Surrogate-model predictions

cassiterite (stannic oxide), W_Sn-F_i associate; surrogate DFT-HSE06; binding energy ((W_Sn–F_i)⁺² from W_Sn⁺² + F_i⁰, positive means attraction) 0.19 eV
aluminium arsenide, Nb_Al-N_i associate; ML-DFT-HSE06; binding energy (Fermi energy at mid-gap, positive means attraction) 1.12 eV
2H-molybdenum(IV) sulfide, Va_S-Be_i associate; ML-DFT-HSE06; binding energy ((Va_S–Be_i)⁰ from Va_S⁻¹ + Be_i⁺¹, positive means attraction) 2.46 eV
elemental silicon, Ge_Si-Mn_i associate; ML-estimated DFT-HSE06; binding energy ((Ge_Si–Mn_i)⁰ from Ge_Si⁰ + Mn_i⁰, positive means attraction) 0.02 eV